According to ML-r2SCAN, Y3Ir2Au (Cmmm, orthorhombic) has a volume-specific absorption cross-section σ_abs/V of a small sphere in H₂O (700–1350 nm) of 6.10 μm²/μm³. At the ML-r2SCAN level, Y5ZrIn24Sn2 (P4/mmm, tetragonal) shows a volume-specific absorption cross-section σ_abs/V of a small sphere in H₂O (700–1350 nm) of 2.43 μm²/μm³. According to ML-r2SCAN, LuNi4P2 (P4_2/mnm, tetragonal) has a volume-specific absorption cross-section σ_abs/V of a small sphere in H₂O (700–1350 nm) of 6.16 μm²/μm³. At the ML-r2SCAN level, Y8IrMg2 (P4_2/mcm, tetragonal) shows a volume-specific absorption cross-section σ_abs/V of a small sphere in H₂O (700–1350 nm) of 6.15 μm²/μm³. At the ML-r2SCAN level, Ca7Sn7Ir5Pd4W (Cm) shows a volume-specific absorption cross-section σ_abs/V of a small sphere in H₂O (700–1350 nm) of 6.15 μm²/μm³. At the ML-r2SCAN level, SrGa3Si4TeMo3 (Pmmn, orthorhombic) shows a volume-specific absorption cross-section σ_abs/V of a small sphere in H₂O (700–1350 nm) of 3.39 μm²/μm³. At the ML-r2SCAN level, ZrTaSi2Sb2 (P4/mmm, tetragonal) shows a volume-specific absorption cross-section σ_abs/V of a small sphere in H₂O (700–1350 nm) of 4.17 μm²/μm³. According to ML-r²SCAN+rVV10, Ba3BS4 (Cmmm, orthorhombic) has a volume-specific absorption cross-section σ_abs/V of a small sphere in H₂O (700–1350 nm) of 7.70 μm²/μm³. According to ML-r2SCAN, Be6Zn23Pt8 (Immm) has a volume-specific absorption cross-section σ_abs/V of a small sphere in H₂O (700–1350 nm) of 3.72 μm²/μm³. According to ML-r2SCAN, Ba3Y4Al6Zn3Ni6 (R3m, rhombohedral) has a volume-specific absorption cross-section σ_abs/V of a small sphere in H₂O (700–1350 nm) of 6.07 μm²/μm³. At the ML-r2SCAN level, Sc12Mn8Si5Ir5 (P4mm, tetragonal) shows a volume-specific absorption cross-section σ_abs/V of a small sphere in H₂O (700–1350 nm) of 4.70 μm²/μm³. At the ML-r2SCAN level, Sc2ZnP (P-62m) shows a volume-specific absorption cross-section σ_abs/V of a small sphere in H₂O (700–1350 nm) of 9.8 μm²/μm³.